Machine-learned estimates follow: all values approximate what the named method would give, and none is a calculation or measurement. Some random noise has been added.

For reference, the estimated r²SCAN dopant segregation energy (best interface site relative to the semiconductor interior, negative if the interface is preferred) for Mn at an interstitial site at the interface between Hf3Si2 and Si(001) (remark: an idealized interface) is -2.37 eV.
Based on estimated r²SCAN, the dopant segregation energy (positive if the dopant prefers the semiconductor interior to every interface site) for interstitial Zr at the interface of Sc3Si5 on Ge(001) (remark: an idealized interface) is estimated at about -2.1 eV.
What does estimated r²SCAN give for the segregation energy (negative when the best interface site is more stable than a site inside the semiconductor) of the Au (fcc)/Si(111) interface with Al substituting for Si (remark: an idealized interface)? -1.71 eV.
Next is one Sn atom in place of a host Ge atom at the interface that Ge(111) forms with WGe2 (remark: an idealized interface), where estimated r²SCAN puts the interface segregation energy (lowest-energy interface site minus semiconductor bulk site) at -0.5 eV.
Entry for an interstitial Mo atom at the HfN/Si(111) interface (remark: an idealized interface): estimated r²SCAN energy of segregation (dopant at the optimal interface site minus dopant in the semiconductor) = -1.0 eV.
